Learned estimates of DFT results for known or invented materials:

S in Cu at 400 K / ML-r2SCAN / free energy of segregation to grain boundaries: -1.04 eV
hexagonal BeO(10-10)/cubic LaSe(100) interface / ML-r2SCAN+rVV10 (remark: this method failed a lab check) / work of separation: 0.88 J/m²
Au with Li in solid solution (550 K) / ML-r2SCAN / free energy of segregation to grain boundaries: -0.08 eV
amorphous Ge29As12Ga59 / ML-r2SCAN+rVV10 (remark: a learned potential made the glass) / Young's modulus: 74 GPa
Sr8Hf3Ge5O24 (Pm-3m), Ir on O's site / ML-HSE06 (remark: further charges may be stable) / transition level above valence band (0/-1): 3.21 eV
Cu3Sn2Ta2O12 (Pn-3), (100) surface / ML-r2SCAN+U / ionization potential: 6.30 eV
hexagonal In3VO4 (P63), substitutional Cd impurity at the In site (Cd_In), at the allowed chemical potentials that minimize its formation energy / ML-r2SCAN with HSE06 band edges (remark: further charges may be stable) / formation energy with Fermi level in mid gap: 0.70 eV
Cs6TlInSb4 (P1) / ML-r2SCAN / mean lattice thermal conductivity with one isotope of each element at 300 K by the Boltzmann equation in r2SCAN: 0.240 W/(m K)
monoclinic Cs2Cr3Hf4Si3O24 (C2) / ML-HSE06 / predicted band gap: 2.92 eV
Au, dilute Pd impurity / ML-r2SCAN / heat of solution from its element: -0.25 eV
melt-quenched amorphous ZrTiB (atomic ratio Zr:Ti:B = 30:28:42) / ML-r2SCAN (remark: a learned potential made the glass; the modulus is about 15% above a fully relaxed glass's) / Young's modulus: 162 GPa
Al0.75Ga0.25As0.375P0.4375Sb0.1875/In0.5Ga0.5P on GaAs(001) / ML-HSE06 + spin-orbit coupling (remark: this method failed a lab check) / hole barrier from the first layer into the second: 0.23 eV
GaN/Si2Sm2O7 interface / ML-r2SCAN with hybrid band edges (remark: a learned potential made the glass; this method failed a lab check; 4f levels left out) / electron barrier: 2.70 eV
rhombohedral Sr2Mg4Sb3Au9 (R-3m) / ML-r2SCAN / formation energy: -0.56 eV/atom
Nd8P4O3 (C2/m) / ML-r2SCAN+rVV10 (remark: 4f levels left out) / predicted band gap: 0.00 eV
Sr2Au6Si3 (P-62m) / ML-r2SCAN / plasma frequency: 4.00 eV
orthorhombic CaSn (Cmcm) / ML-PBEsol + spin-orbit coupling / resistivity at 300 K: 40.4 μΩ cm
interface between Re3B and AlGaN2(000-1) / ML-r2SCAN with HSE06 band edges (remark: this method failed a lab check) / electron barrier: 1.48 eV
Cr2In4GeW2C (Cmm2) / ML-PBEsol / bulk modulus: 127 GPa
orthorhombic Rb2AgNbS4 (Fddd), interstitial H (H_i) / ML-HSE06 (remark: further charges may be stable) / transition level above valence band (+1/0): 1.81 eV
(105)-oriented tetragonal Sc3Ir2 surface (P43212) / ML-r2SCAN / surface energy: 1.59 J/m2
BaSnO3/LaAl0.5Sc0.5O3 on PbHf0.25Sn0.75O3(001) / an ML model of a dielectric-dependent hybrid + spin-orbit coupling (remark: this method failed a lab check) / hole barrier from the first layer into the second: -0.58 eV
amorphous SiO2/HfO2 with an oxide layer of 75% Sn and 25% Zr / ML-r2SCAN (remark: a learned potential made the glass; this method failed a lab check; the HfO2 is largely crystalline) / threshold shift: -0.057 V
triclinic Tb2Mg2Cu9Rh2Au2 (P1), (Au_Cu + Cu_Au) defect complex, charge: 0 / ML-r2SCAN / energy to exchange two nearby atoms: -0.08 eV
tetragonal CoPt(101)/cubic Ir(111) interface / ML-r2SCAN+rVV10 (remark: this method failed a lab check) / work of separation: 4.95 J/m²
α-CdP2(110) with a tetragonal BiOBr(001) overlayer, lattice match 2 / ML-r2SCAN+rVV10 with HSE06 band edges / valence offset (film less substrate): -2.75 eV
amorphous Sb52Al45Mg3 oxynitride with 15% N / an ML model of a learned potential / density: 4.34 g/cm³
orthorhombic Na2CuCl3 (Pnma) / ML-r2SCAN+rVV10 / bulk modulus: 30.8 GPa
CeNiGa6 (P4/mmm), (001) surface / ML-r2SCAN+rVV10 / work function: 3.55 eV
single-layer MoSSe (S side down) in contact with WSi2(110) / ML-r2SCAN+rVV10 with HSE06 band edges (remark: this method failed a lab check) / electron barrier: 0.44 eV
monoclinic Ga2Tc2N3 (C2/m) / ML-r2SCAN, quasi-harmonic to first order / mean linear thermal expansion at 300 K by r2SCAN: 6.8 10⁻⁶/K
tetragonal La2RhPd3Sn4 (P-4m2) / ML-r2SCAN / plasma frequency: 4.21 eV